Learned estimates of DFT results for possibly hypothetical materials.

We ran ML-r2SCAN with HSE06's shift on amorphous B97Al3 oxide (remark: a learned potential made the glass; this method failed a lab check) and found that its predicted band gap energy by the Tauc method is 8.00 eV.

When O8 Rb2 Ta3 (#2) is calculated with ML-HSE06, the high-frequency dielectric constant is 3.96.

We ran ML-r²SCAN on the La–Y exchange defect in In1 La1 Pd2 Y2 Zr4 (#99) (charge: 0) and found that its energy cost of swapping two nearby atoms is -0.08 eV.

When a neutral bismuth vacancy (VBi) in Bi1 Ga1 La1 Sb1 (#20) (at the Bi-rich extreme) is calculated with ML-r2SCAN+rVV10, the energy of formation is 1.47 eV.